Crystal  Space group  Theory  r2SCAN gap without SOC [eV]
CsBaCl3  Pnma  ML-r2SCAN  5.9
monoclinic Li1 Na1 O3 Ti1  #11  ML-r2SCAN  3.7
CaLu2O4  Cmcm  ML-r2SCAN  3.4
monoclinic Hg3 O9 Ta1 Zn4  #10  ML-r2SCAN  0.6
cubic Cl6 Li1 Rb2 Sc1  #225  ML-r2SCAN  4.3
rhombohedral As3 Ce1 K3 S8  #166  ML-r2SCAN  0.9
KRb3Bi2O5  Cm  ML-r2SCAN  3.3
triclinic Br6 S4 Sr1  #2  ML-r2SCAN  2.2